Machine-learning estimates, not calculations

P-6m2 MoP(10-11) on Pnma TiSi(110) was studied in ML-r2SCAN+rVV10, where its ideal work of separation equals 3.13 J/m^2.
Within ML-r2SCAN+rVV10, P-6m2 TaN(10-10) on Pmmn CuTe(001) is found to have an ideal work of separation of 0.37 J/m^2.
Within ML-r2SCAN+rVV10, P63/mmc Pt2Si3(0001) on Fm-3m MgSe(100) (remark: this method failed a lab check: work of separation) is found to have an ideal work of separation of 0.85 J/m^2.
I4/mmm In(101) on Fm-3m CaO(100) was studied in ML-r2SCAN+rVV10 (remark: this method failed a lab check: work of separation), where its ideal work of separation equals 0.6 J/m^2.
Within ML-r2SCAN+rVV10, cubic MgAg(110) on a cubic Li2Se(110) substrate (remark: this method failed a lab check: work of separation) is found to have an ideal work of separation of 0.73 J/m^2.
P6/mmm SrPd5(10-10) on P4/nmm TaMoN(001) was studied in ML-r2SCAN+rVV10, where its ideal work of separation equals 2.41 J/m^2.
P6/mmm YB2(10-11) on Immm Ti3B4(001) was studied in ML-r2SCAN+rVV10, where its ideal work of separation equals 3.07 J/m^2.
Within ML-r2SCAN+rVV10, hexagonal AuSn(0001) on a cubic ZrCoBi(110) substrate (remark: this method failed a lab check: work of separation) is found to have an ideal work of separation of 2.15 J/m^2.
Within ML-r2SCAN+rVV10, P4/mmm MnPt(101) on P-6m2 MoP(0001) is found to have an ideal work of separation of 4.25 J/m^2.
Within ML-r2SCAN+rVV10, tetragonal TiAl3(101) on a hexagonal Y5Ge3(10-10) substrate is found to have an ideal work of separation of 2.54 J/m^2.
cubic ScAl3(100) on an orthorhombic YGe3(010) substrate was studied in ML-r2SCAN+rVV10, where its ideal work of separation equals 2.95 J/m^2.
Within ML-r2SCAN+rVV10, cubic Ir(111) on a tetragonal Mo5Si3(110) substrate is found to have an ideal work of separation of 5.55 J/m^2.
K(110) bonded to NbB(111) (CrB structure) was studied in ML-r2SCAN+rVV10 (remark: this method has passed no lab check, and failed one on pairs that react), where its ideal work of separation equals 0.98 J/m^2.
orthorhombic Cr3C(010) on an orthorhombic NbB(010) substrate was studied in ML-r2SCAN+rVV10, where its ideal work of separation equals 5.56 J/m^2.
cubic HfRu(111) on a rhombohedral Bi2Te3(0001) substrate was studied in ML-r2SCAN+rVV10 (remark: this method failed a lab check: work of separation), where its ideal work of separation equals 2.31 J/m^2.
Cr(110) bonded to C(111) (diamond structure) was studied in ML-r2SCAN+rVV10 (remark: this method failed its lab check), where its ideal work of separation equals 2.8 J/m^2.
Within ML-r2SCAN+rVV10, tetragonal WSi2(001) on a tetragonal Nb4N5(001) substrate is found to have an ideal work of separation of 2.15 J/m^2.
Within ML-r2SCAN+rVV10, tetragonal La2Pd2O5(100) on a tetragonal Bi2O2Se(112) substrate is found to have an ideal work of separation of 1.38 J/m^2.
Within ML-r2SCAN+rVV10, rhombohedral Ag3AsS3(11-20) on a tetragonal Ca4As2O(101) substrate is found to have an ideal work of separation of 1.26 J/m^2.
orthorhombic HfSi(001) on a tetragonal Nb5Se4(110) substrate was studied in ML-r2SCAN+rVV10, where its ideal work of separation equals 1.51 J/m^2.
Within ML-r2SCAN+rVV10, hexagonal WC(10-10) on an orthorhombic Pd7Se4(010) substrate is found to have an ideal work of separation of 2.61 J/m^2.
Fm-3m Pd(100) on Fm-3m Co2MnSi(110) was studied in ML-r2SCAN+rVV10, where its ideal work of separation equals 4.43 J/m^2.
Within ML-r2SCAN+rVV10, cubic MnSe(100) on a cubic LaAlO3(100) substrate is found to have an ideal work of separation of 1.25 J/m^2.
Within ML-r2SCAN+rVV10, tetragonal SrMoO4(001) on a cubic CaO(100) substrate is found to have an ideal work of separation of 0.56 J/m^2.
Within ML-r2SCAN+rVV10, Ir(111) on NiGe(210) (MnP structure) (remark: this method has passed no lab check, and failed one on pairs that react) is found to have an ideal work of separation of 3.4 J/m^2.
Within ML-r2SCAN+rVV10, monoclinic NbSb2(20-1) on a hexagonal C(0001) substrate is found to have an ideal work of separation of 0.35 J/m^2.
Within ML-r2SCAN+rVV10, P-4m2 Si3Ge(112) [diamond structure (110)] on P63mc GaN(11-20) is found to have an ideal work of separation of 2.38 J/m^2.
tetragonal Nb5Ge3(110) on a cubic AgI(110) substrate was studied in ML-r2SCAN+rVV10 (remark: this method failed a lab check: work of separation), where its ideal work of separation equals 1.69 J/m^2.
Within ML-r2SCAN+rVV10, hexagonal ZrNi3(10-11) on an orthorhombic Ba2ZnAs2(110) substrate (remark: this method failed a lab check: work of separation) is found to have an ideal work of separation of 1.59 J/m^2.
Within ML-r2SCAN+rVV10, rhombohedral Ni3S2(01-12) on a trigonal Si3N4(10-10) substrate (remark: this method failed a lab check: work of separation) is found to have an ideal work of separation of 2.47 J/m^2.
I4/mcm Ir3Si(001) on F-43m ZnS(110) was studied in ML-r2SCAN+rVV10 (remark: this method failed a lab check: work of separation), where its ideal work of separation equals 1.8 J/m^2.
Within ML-r2SCAN+rVV10, orthorhombic Pd3Te2(021) on a cubic BAs(111)B substrate (remark: this method failed a lab check: work of separation) is found to have an ideal work of separation of 1.95 J/m^2.